Machine-learning estimates, not calculations

surrogate HSE06 gives a phosphorus–beryllium defect pair (P_Ga–Beᵢ) in wurtzite GaN (P6₃mc) (remark: shallow levels aren't counted) a (+4/+2) defect level above the top of the valence band of 1.59 eV.
ML-HSE06 predicts that P on Ge's site next to Sc on Ge's site in alpha-quartz GeO2 (P3121) has a pair binding energy (P_Ge• + Sc_Ge× ⇌ (P_Ge-Sc_Ge)•, > 0 is attractive) of 0.71 eV.
ML-HSE06 predicts that a selenium–yttrium defect pair (SeN–YB) in h-BN has a pair binding energy (Se_N• + Y_B• ⇌ (Se_N-Y_B)••, > 0 is attractive) of 0.07 eV.
ML-r2SCAN gives V_N-mediated Se_N diffusion in N₂OSi₂ (Cmc2₁) (orthorhombic, charge state 0) a migration barrier of 4.69 eV.
estimated HSE06 predicts that a sodium–oxygen defect pair (Na_Y–Oᵢ) in cubic O₃Y₂ (Ia3̄) has a pair binding energy (EF at midgap, > 0 is attractive) of -1.1 eV.
surrogate HSE06 gives a calcium–magnesium defect pair (CaC–MgSi) in 4H-CSi (remark: shallow levels aren't counted) a (-2/-3) defect level above the top of the valence band of 3.09 eV.
ML-predicted HSE06 predicts that an iron–gallium defect pair (FeZn–GaZn) in wurtzite OZn (P6₃mc) has a pair binding energy (Fe_Zn× + Ga_Zn• ⇌ (Fe_Zn-Ga_Zn)•, > 0 is attractive) of 0.02 eV.
surrogate HSE06 predicts that a lithium–yttrium defect pair (LiSi–YSi) in β-N₄Si₃ (remark: shallow levels aren't counted) has a (+1/0) defect level above the top of the valence band of 0.45 eV.
estimated HSE06 gives a manganese–vacancy defect pair (MnZn–VZn) in GaInO₄Zn (P2/m) (an ordered alloy) a pair binding energy (EF at the CBM, > 0 is attractive) of 0.09 eV.
surrogate HSE06 predicts that a boron–zirconium defect pair (BHf–ZrHf) in HfO₂ (Pca2₁) has a pair binding energy (B_Hf•• + Zr_Hf× ⇌ (B_Hf-Zr_Hf)••, > 0 is attractive) of 0.12 eV.
ML-predicted HSE06 predicts that a chlorine–germanium defect pair (Cl_Ge–Geᵢ) in diamond-cubic Ge (Fd3̄m) has a pair binding energy (EF at midgap, > 0 is attractive) of 2.46 eV.
ML-estimated HSE06 gives a silicon–hydrogen defect pair (Si_W–Hᵢ) in 2H-S₂W a pair binding energy (neutral pair from neutral constituents, > 0 is attractive) of 2.02 eV.
ML-estimated HSE06 predicts that an iron–lithium defect pair (Fe_Si–Liᵢ) in alpha-quartz O₂Si (remark: shallow levels aren't counted) has a (+1/0) defect level above the top of the valence band of 1.05 eV.
surrogate HSE06 gives La on Ga's site next to Sr on Ga's site in CuAu-I ordered InGaAs2 (P-4m2) (an ordered alloy) (remark: shallow levels aren't counted) a (0/-1) defect level above the top of the valence band of 0.13 eV.
ML-estimated HSE06 predicts that a potassium–zinc defect pair (KSi–ZnSi) in HfO₄Si (I4₁/amd) has a pair binding energy (neutral pair from neutral constituents, > 0 is attractive) of 1.47 eV.
ML-estimated HSE06 gives W on Al's site next to Zn on Al's site in alpha-Al2O3 (R-3c) a pair binding energy (neutral pair from neutral constituents, > 0 is attractive) of 4.73 eV.